Machine-learning estimates, not calculations

4H-SiC, complex formed by substitutional Ag on the Si site and substitutional Ti on the Si site | surrogate HSE06 | association energy for neutral defects (isolated defects minus complex) 0.14 eV
baddeleyite-type HfO₂, complex formed by substitutional Ti on the Hf site and an interstitial vanadium atom | surrogate HSE06 (remark: shallow levels aren't counted) | (−1/−2) double acceptor level above the valence band 5.16 eV
theta-Al₂O₃, complex formed by substitutional Cd on the Al site and substitutional Hf on the Al site | surrogate HSE06 | association energy for Cd_Al (q = 0) + Hf_Al (q = +1) -> (Cd_Al-Hf_Al) (q = +1) (isolated defects minus complex) 0.18 eV